Surrogate-model predictions

## P6/mmm NdGa2(0001) on top of C2/m Ta2Te3(20-1)
surrogate r²SCAN+rVV10 results
work of separation: 1.53 J/m²

## Fm-3m LaMg3(110) on top of I4/mcm V5Si3(110)
surrogate r²SCAN+rVV10 results
work of separation: 2.58 J/m²

## Pm-3m NiAl(110) on top of I4/mmm La2BiO2(101)
surrogate r²SCAN+rVV10 results
work of separation: 1.57 J/m²

## Fm-3m Mg2Ge(111) on top of P63/mmc InSe(0001)
surrogate r²SCAN+rVV10 results
work of separation: 0.37 J/m²

## Fd-3m Bi2Ru2O7(110) on top of Pm-3m FeRh(110)
surrogate r²SCAN+rVV10 results
work of separation: 3.01 J/m²

## P4/nmm SnO(001) on top of I4/mmm Sr2TiO4(001)
surrogate r²SCAN+rVV10 results
work of separation: 0.37 J/m²

## R3m NiS(11-20) on top of Fm-3m NbN(100)
surrogate r²SCAN+rVV10 results
work of separation: 1.79 J/m²

## Fm-3m Al(110) on top of Cmcm BaZnOS(011)
surrogate r²SCAN+rVV10 results
remark: this method failed a lab check: work of separation
work of separation: 0.96 J/m²

## Ce(111) in contact with YB-ended YB2(11−21)
surrogate r²SCAN+rVV10 results
remark: this method has passed no lab check, and failed one on pairs that react
work of separation: 2.71 J/m²

## Pt(111) in contact with Al-ended LiAlO2(101)
surrogate r²SCAN+rVV10 results
remark: this method failed a lab check: a work of adhesion's change between two substrates
work of separation: 1.45 J/m²

## Pm-3m LiTl(110) on Pnma SrIn2O4(001)
surrogate r²SCAN+rVV10 results
remark: this method failed a lab check: work of separation
work of separation: 1.32 J/m²

## Im-3m Li(100) on top of P-3m1 Nd2O3(01-11)
surrogate r²SCAN+rVV10 results
remark: this method failed a lab check: work of separation
work of separation: 1.09 J/m²

## F-43m BeS(110) on top of C2/m BiSe2(100)
surrogate r²SCAN+rVV10 results
work of separation: 0.45 J/m²

## I-4 ZnIn2Te4(100) on top of F-43m AlP(100)
surrogate r²SCAN+rVV10 results
work of separation: 1.44 J/m²

## F-43m AgI(110) on top of Fm-3m CaF2(111)
surrogate r²SCAN+rVV10 results
work of separation: 0.17 J/m²

## Pm-3m NiAl(110) on top of I-4 Zr3Te(101)
surrogate r²SCAN+rVV10 results
work of separation: 2.29 J/m²